Estimated by a model fitted to DFT

Q: What does ML-estimated HSE give for Ga on Si's site next to Zn on Si's site in HfSiO4 [I41/amd] (remark: shallow levels aren't counted)?
A: The (0/-) level relative to the valence band maximum is 1.03 eV.

Task: estimate the ML-HSE result for the Re$_{\mathrm{Hf}}$-Sr$_{\mathrm{Hf}}$ complex in ordered Hf$_{0.5}$Zr$_{0.5}$O$_2$ [Pc, #7] (an ordered alloy).
Answer: binding energy of the complex (positive if bound) for Fermi energy at mid-gap 0.72 eV

Q: What does ML-estimated HSE give for Lu on Ga's site next to S on N's site in wurtzite GaN [P63mc]?
A: The binding energy of the complex (positive if bound) for Fermi energy at the conduction band edge is -0.16 eV.

Q: What does surrogate r²SCAN give for Ga$_{\mathrm{i}}$ migration in α-quartz SiO$_2$ [P3$_2$21, #154] (q=+3)?
A: The migration barrier is 0.18 eV.

Task: estimate the ML-HSE result for the As$_{\mathrm{Hf}}$-In$_{\mathrm{Hf}}$ complex in HfO$_2$ [Pca2$_1$, #29].
Answer: binding energy of the complex (positive if bound) for neutral pair from neutral constituents 3.37 eV

Task: estimate the estimated HSE result for the V$_{\mathrm{N}}$-K$_{\mathrm{i}}$ complex in β-Si$_3$N$_4$ [P6$_3$/m, #176] (remark: shallow levels aren't counted).
Answer: (+/0) level's depth below the conduction band minimum 3.85 eV

Q: What does ML-estimated HSE give for the C$_{\mathrm{i}}$-K$_{\mathrm{i}}$ complex in 4H-SiC?
A: The binding energy of the complex (positive if bound) for neutral pair from neutral constituents is 2 eV.

Task: estimate the estimated HSE result for the B$_{\mathrm{Ge}}$-Li$_{\mathrm{Ge}}$ complex in zinc-blende Si$_{0.5}$Ge$_{0.5}$ [F-43m, #216] (an ordered alloy).
Answer: binding energy of the complex (positive if bound) for B$_{\mathrm{Ge}}$′ + Li$_{\mathrm{Ge}}$′ -> (B$_{\mathrm{Ge}}$-Li$_{\mathrm{Ge}}$)′′ -0.04 eV